Properties predicted by machine learning for materials that may not exist

compound; symmetry; functional; highest polar longitudinal frequency [cm-1]
RhAuF₆; P1̄; ML-r2SCAN and HSE06; 658
Cs2TcSnIBr7; P21/c; ML-r2SCAN and r2SCAN+rVV10; 249
In₂Ga₂GeSb₂S; I4̄2m; ML-r2SCAN and r2SCAN+rVV10; 294
CaAcGaO4; I4mm; ML-r2SCAN; 699
TlYTe₂; R3̄m; ML-r2SCAN and r2SCAN+rVV10; 185
As₂ScSbO₆; Pmc2₁; ML-PBEsol+U; 836
MgW₂CO₈; Pna2₁; ML-PBEsol+U; 1465
Ba₃Y₂Ir₂O₁₂; Pn3̄m; ML-r2SCAN; 750
SrBr₂ (strontium dibromide); Pnma; ML-r2SCAN+rVV10 and PBEsol+U; 179
Rb₂Be₃S₄; Ibam; ML-r2SCAN; 628
BaSbVO₆; P312; ML-r2SCAN; 724
ordered Cs₂K₀.₅Na₀.₅FeC₆N₆; R3̄; ML-r2SCAN and HSE06; 2205
Zn₂OSe; P4₁2₁2; ML-r2SCAN and r2SCAN+rVV10; 569
GeO2N; Pm; ML-r2SCAN+rVV10 and r2SCAN; 2084
BaRaTa4O12; P63mc; ML-r2SCAN; 854
Ba₂Sr₄Ta₄Sb₂O₂₁; Cmcm; ML-r2SCAN; 883
Ni2FeS3; P-62m; ML-r2SCAN and r2SCAN+rVV10; 395
Na₂ZnOF₂; Cmc2₁; ML-r2SCAN; 648
ordered Rb₀.₇₅K₀.₂₅Br; Cmmm; ML-r2SCAN+rVV10 and r2SCAN; 145
Sc₃AsS₆; Cmc2₁; ML-r2SCAN+rVV10 and r2SCAN; 415
NiS2O6F2; P-1; ML-r2SCAN+rVV10 and HSE06; 1365
Ba2GeSe4; P21/m; ML-r2SCAN+rVV10 and r2SCAN; 306
BiCrI₆; C2; ML-r2SCAN+U+rVV10 and HSE06; 239
PuO₂ (plutonia); P2₁/c; ML-r2SCAN; 619